Please note that all values here are machine-learned estimates of the indicated method's results, not actual calculations or measurements. Some random noise has been added.

Based on estimated r2SCAN, the relaxed work of separation for an interface holding Al at 8.3 atoms per nm² between Ag(001) and rutile-type MgF2(100) (remark: not checked against measurements) is estimated at 0.4 J/m2.
Estimated HSE06 puts the pair stabilization energy (energy saved by combining two neutral defects into a neutral complex) for the Hf interstitial directly beside a single Cd atom replacing Zn in ZnO at 1.00 eV.
For the segregation energy (final minus initial energy as the dopant leaves the semiconductor interior for the best interface site) for an interstitial vanadium atom at the interface of Si(001) with an overlayer of Sn (white tin) (remark: an idealized interface), the estimated r2SCAN value is -1.2 eV.
For substitutional As on the Si site placed at the V3Si-on-SiGe(001) interface (remark: an idealized interface), we find the estimated r2SCAN dopant segregation energy (best interface site relative to the semiconductor interior, negative if the interface is preferred) to be -1.20 eV.
Estimated r2SCAN+rVV10 | an interface holding 2.9e14 O atoms per square centimetre between Mo(110) and ZrO2(101) (tetragonal zirconia structure) (remark: this method failed a lab check: a work of adhesion's change between two substrates) | relaxed separation energy per unit area | 1.9 J/m2
Question: For NbSi2 on Ge(110) with an extra Mn atom between lattice sites at the interface (remark: an idealized interface), what is the dopant segregation energy (best interface site relative to the semiconductor interior, negative if the interface is preferred) in estimated r2SCAN? Answer: -2.7 eV.
For an overlayer of Zn(0001) on Ti-ended Ti5Si3(10-11) (Mn5Si3 structure) with 5.7 atoms/nm² of C at the buried interface (remark: not checked against measurements), the relaxed separation energy per unit area at the estimated r2SCAN level of theory is 1.7 J/m².
Based on estimated HSE06, the defect-defect binding energy for one Zr atom in place of a host Si atom next to a single Br atom replacing Si in SiGe (remark: all defects neutral) is estimated at about 1.1 eV.
When the Zr(0001)/FeB-type TiSi(110) interface with Mn impurities at 6.1e14 cm⁻² (remark: not checked against measurements) is treated with estimated r2SCAN, the impurity-modified work of separation is 3.6 J/m2.
The estimated r2SCAN+rVV10 result for the relaxed separation work of an overlayer of Rh(111) on Si-ended La2SiO5(010) (X1 oxyorthosilicate structure) with Cl at 0.70 monolayer coverage at the buried interface (remark: this method failed a lab check: a work of adhesion's change between two substrates) is 0.84 J/m2.
The estimated r2SCAN work of separation after relaxation for a layer of Bi(0001) on a substrate of C49-type HfSi2(111) with H at 2.00 monolayer coverage sandwiched between them (remark: not checked against measurements) is 0.1 J/m².
What does estimated HSE06 give for the sequential binding energy (energy with which the preformed neutral cluster holds one further neutral interstitial) of a cluster of one Mg substituted next to a vacancy in silicon after capturing an interstitial Ag atom? about 3.1 eV.
Evaluating the pair stabilization energy (energy saved by combining two neutral defects into a neutral complex) for Li on the Ge sublattice next to an extra Zn atom between lattice sites in germanium with estimated HSE06 gives 2.38 eV.
For an adsorbed Ta atom and one Ba atom in place of a host W atom in adjacent positions in the monolayer WS2 lattice, the estimated HSE06 binding energy (neutral pair relative to its separate neutral parts, positive if bound) is 7.6 eV.
Checked the estimated r2SCAN interfacial segregation energy for an interstitial vanadium atom located at the SiGe(110)/NbGe2 boundary (remark: an idealized interface) and got -1.9 eV.
